Learned estimates of DFT results for possibly hypothetical materials (not first-principles results):

formula	theory	energy per unit interface area [J m⁻²]
ZnSe(001) covered by ScSi	ML-r2SCAN	-0.75
Si(001) covered by Nb4N5	ML-r2SCAN	1.56
CdTe(001) covered by VSb2	ML-r2SCAN	0.71
β-Ga2O3(010) covered by BeAu	ML-r2SCAN	-1.03
ZnO(000-1) covered by Ti2Ga	ML-r2SCAN	-3.58
ZrB2 on H-terminated diamond(111)	ML-r2SCAN	1.91
GaN(10-10) covered by LaGe	ML-r2SCAN	0.71
AlSb(110) covered by ScGa	ML-r2SCAN	0.23